# Output of a DFT surrogate for materials that may not exist (not first-principles results)

## Hg2ZnNiSe4 (space group I-4), Hg_i migration, path: the easiest
ML-r²SCAN+rVV10 on a learned potential's paths results
migration barrier: 0.3 eV

## Co2Si on Si(001), with segregated S
ML-r²SCAN results
interface energy: 0.7 J/m²

## β-Ga1.75In0.25O3/β-Al0.75In0.5Ga0.75O3 grown on β-Al0.5In0.5GaO3(−201)
an ML model of a dielectric-dependent hybrid + spin-orbit coupling results
remark: this method failed a lab check
electron barrier from the first layer into the second: 0.3 eV

## LaScO3/KTaO3 grown on PbSnO3(001)
an ML model of a dielectric-dependent hybrid + spin-orbit coupling results
remark: this method failed a lab check
electron barrier from the first layer into the second: -2.4 eV